Values estimated by a neural network.

| crystal | space group | case | method | surface energy γ [J m⁻²] |
|---|---|---|---|---|
| CaRu2Ni2 | I4/mmm | (001) surface | ML-r²SCAN | 1.31 |
| ZnGaPO | P21/c | (11-1) surface | ML-r²SCAN+rVV10 | 0.74 |